Predictions of a model fitted to DFT for possibly hypothetical materials

Calculations on the interface of β-(AlxGa1−x)2O3 (x = 0.75) with β-AlGaO3 grown on β-Ga2O3(−201) with an ML model of a dielectric-dependent hybrid + spin-orbit coupling (remark: this method failed a lab check) yield an electron barrier from the first layer into the second of -0.38 eV. With an ML model of a dielectric-dependent hybrid + spin-orbit coupling, we obtain for the interface of BaSnxTi1−xO3 (x = 0.5) with LaxBi1−xScO3 (x = 0.5) grown on KTa0.75Sb0.25O3(001) (remark: this method failed a lab check) an electron barrier from the first layer into the second of 0.01 eV. Calculations on the interface of β-(AlxGa1−x)2O3 (x = 0.625) with β-Ga2O3 grown on β-Al1.25In0.25Ga0.5O3(001) with an ML model of a dielectric-dependent hybrid + spin-orbit coupling (remark: this method failed a lab check) yield an electron barrier from the first layer into the second of -1.17 eV. Calculations on the interface of β-(AlxGa1−x)2O3 (x = 0.125) with β-AlxIn1−xGaO3 (x = 0.5) grown on β-Al1.5In0.5O3(−201) with an ML model of a dielectric-dependent hybrid + spin-orbit coupling (remark: this method failed a lab check) yield an electron barrier from the first layer into the second of -0.02 eV. Calculations on the interface of AgNbO3 with K0.5Na0.5Ta0.75Nb0.25O3 grown on Ba0.5Sr0.5TiO3(001) with an ML model of a dielectric-dependent hybrid + spin-orbit coupling (remark: this method failed a lab check) yield an electron barrier from the first layer into the second of 0.52 eV. Calculations on the interface of BiScO3 with LaInxLu1−xO3 (x = 0.25) grown on SrTiO3(001) with an ML model of a dielectric-dependent hybrid + spin-orbit coupling (remark: this method failed a lab check) yield an electron barrier from the first layer into the second of 2.17 eV. With an ML model of a dielectric-dependent hybrid + spin-orbit coupling, we obtain for the interface of SrHfxTi1−xO3 (x = 0.5) with BaTiO3 grown on LaGaO3(001) (remark: this method failed a lab check) an electron barrier from the first layer into the second of -1.05 eV. With an ML model of a dielectric-dependent hybrid + spin-orbit coupling, we obtain for the interface of β-AlInxGa1−xO3 (x = 0.5) with β-Al1.25In0.25Ga0.5O3 grown on β-Al0.75Ga1.25O3(010) (remark: this method failed a lab check) an electron barrier from the first layer into the second of 0.81 eV. Calculations on the interface of β-(AlxGa1−x)2O3 (x = 0.25) with β-(AlxGa1−x)2O3 (x = 0.625) grown on β-AlGaO3(001) with an ML model of a dielectric-dependent hybrid + spin-orbit coupling (remark: this method failed a lab check) yield an electron barrier from the first layer into the second of 0.79 eV. Calculations on the interface of AgNbO3 with KTaxNb1−xO3 (x = 0.25) grown on SrHf0.25Ti0.75O3(001) with an ML model of a dielectric-dependent hybrid + spin-orbit coupling (remark: this method failed a lab check) yield an electron barrier from the first layer into the second of 0.07 eV. Calculations on the interface of BaTixGe1−xO3 (x = 0.5) with KTaO3 grown on LaScO3(001) with an ML model of a dielectric-dependent hybrid + spin-orbit coupling (remark: this method failed a lab check) yield an electron barrier from the first layer into the second of -0.50 eV. Calculations on the interface of β-(InxGa1−x)2O3 (x = 0.25) with β-(AlxGa1−x)2O3 (x = 0.625) grown on β-Ga2O3(001) with an ML model of a dielectric-dependent hybrid + spin-orbit coupling (remark: this method failed a lab check) yield an electron barrier from the first layer into the second of 1.42 eV.